| Formula | Space group | System | Method | Remark | Result |
|---|---|---|---|---|---|
| AsSe2Y3(001) surface | Immm, No. 71 | - | ML-r2SCAN | - | work function 2.51 eV |
| AmMnNiO6 | P-31c, No. 163 | - | ML-r2SCAN+U | - | mean electron effective mass 5.3 electron masses |
| Ce2MgS3 | Immm, No. 71 | - | ML-r2SCAN+rVV10 | - | plasma frequency 1.92 eV |
| GaAsSb (68.75% Sb)/AlGaSb (93.75% Al) heterojunction, strained to InP0.75Sb0.25 (110) | - | - | ML-HSE06 + spin-orbit coupling | this method failed a lab check | hole barrier from the first layer into the second 0.22 eV |
| Be3Bi/a-Al2O3 stack | - | - | ML-r2SCAN | a learned potential made the glass | unrelaxed work of separation 1.49 J/m² |
| Ca2GaO6Sc | R3, No. 146 | - | ML-r2SCAN | - | formation energy -2.74 eV per atom |
| Cd0.0625Mg0.9375S0.125Te0.875/Zn0.75Mg0.25S0.125Te0.875 heterojunction, strained to MgTe (110) | - | - | ML-HSE06 + spin-orbit coupling | this method failed a lab check | electron barrier from the first layer into the second -0.48 eV |
| Al2Cu2S3Te | C2, No. 5 | Ni substitutional on Al, under the most favorable growth conditions for the defect | ML-r2SCAN with HSE06 band edges | further charges may be stable | formation energy with Fermi level in mid gap 0.64 eV |
| amorphous aluminum silicon lanthanum tantalum oxide (Al0.58Si0.21La0.14Ta0.07O1.675) | - | - | ML-HSE06 | a learned potential made the glass | estimated gap with tail states 5.43 eV |
| ZrOs2 on O-terminated diamond(001) | - | - | ML-r2SCAN | - | interface energy -3.44 J/m² |
| Ge(110)–LaSn3 interface | - | - | ML-r2SCAN with HSE06 band edges | this method failed a lab check | electron barrier 0.62 eV |
| O6Sr4Ti(0001) surface | R-3c, No. 167 | from the bulk band edges | ML-r2SCAN | - | ionization potential 4.02 eV |
| Ag2HfRu2ScY5 | Fm-3m, No. 225 | - | ML-r2SCAN | - | plasma frequency 2.94 eV |
| V3NbB6 | Amm2 | - | ML-r2SCAN | - | bulk modulus 292 GPa |
| CRu3Ti(100) surface | Pm-3m, No. 221 | - | ML-r2SCAN | - | work function 4.38 eV |
| Ag2BaMgO8V2 | P-3, No. 147 | F substitutional on O | ML-DD-RSH-CAM | further charges may be stable | transition level above valence band (+1/0) 2.63 eV |
| AgAuS4 | P2/c | (010) surface, from the bulk band edges | ML-r2SCAN | - | ionization potential 5.09 eV |
| O6Pt2Y | P-31m, No. 162 | - | ML-r2SCAN | - | estimated band gap 0.00 eV |
| Ga5In9Sn4Sr2Y | P4/mmm, No. 123 | - | ML-r2SCAN | - | plasma frequency 5.21 eV |
| C9Ga3Ta4Zr9 | P63/mmc, No. 194 | - | ML-r2SCAN | - | plasma frequency 2.51 eV |
| interface between Bi(0001) and LaInO3(100) | - | - | ML-r2SCAN+rVV10 with HSE06 band edges | - | electron barrier 1.63 eV |
| crystalline Mo3ZnN4/a-Al2O3 stack, with 4.5 O/nm² at the interface | - | - | ML-r2SCAN | a learned potential made the glass; this method failed a lab check | effective work function 5.35 eV |
| SnO(001)/Si(100), fit 3 | - | - | ML-r2SCAN+rVV10 | this method failed a lab check | work of separation 0.96 J/m² |
| KNbO3/SrGeO3 heterojunction, strained to PbTiO3 (001) | - | - | an ML model of a dielectric-dependent hybrid + spin-orbit coupling | this method failed a lab check | hole barrier from the first layer into the second -0.20 eV |
| amorphous Ga-S-Ge-Si (31 at.% S, 19 at.% Ge and 13 at.% Si, balance Ga) | - | - | ML-r2SCAN+D3 | a learned potential made the glass | formation energy -0.35 eV/atom |
| K3Be6Te3AsP2 | C2/m | - | ML-r2SCAN | - | bulk modulus 41.8 GPa |
| F30Nb8O5 | C2/c, No. 15 | - | ML-r2SCAN | - | electronic permittivity by r2SCAN 2.60 |
| Ag2Al2S3Te | C2, No. 5 | vacancy on the Te sublattice, under the most favorable growth conditions for the defect | ML-r2SCAN+rVV10 with HSE06 band edges | further charges may be stable | formation energy with Fermi level in mid gap 2.34 eV |
| P-3m1 PtSe2(0001) on P42/mnm ZnF2(101), fit 4 | - | - | ML-r2SCAN+rVV10 with HSE06 band edges | this method failed a lab check | electron barrier 1.78 eV |
| Ba3P3N7 | C2/c | - | ML-GW (G0W0 from r2SCAN) | - | estimated band gap 4.61 eV |
| 1L ZrS3 in contact with Ag(100) | - | - | ML-r2SCAN+rVV10 with HSE06 band edges | this method failed a lab check | electron barrier 0.09 eV |
| R-3c LaAlO3(0001) on Cm InGa3N4(010) [wurtzite (11-20)] | - | - | ML-r2SCAN+rVV10 | this method failed a lab check | work of separation 1.61 J/m² |